Machine-learning estimates, not calculations

* cubic NaCl(100) covered by cubic MgAl2O4(100): estimated r2SCAN+rVV10 work of separation 0.79 J/m²
* orthorhombic SrY2O4(001) covered by tetragonal WSi2(001): estimated r2SCAN+rVV10 (remark: this method failed a lab check: work of separation) work of separation 1.77 J/m²
* monoclinic As2Se3(010) covered by cubic Ti3InN(100): estimated r2SCAN+rVV10 (remark: this method failed a lab check: work of separation) work of separation 2.5 J/m²
* hexagonal VB2(10-12) covered by cubic TbAs(100): estimated r2SCAN+rVV10 work of separation 2.52 J/m²